CaCuIn5 (110) surface in P4/mmm, #123 by ML-RPBE → RPBE adsorption energy of C 3.74 eV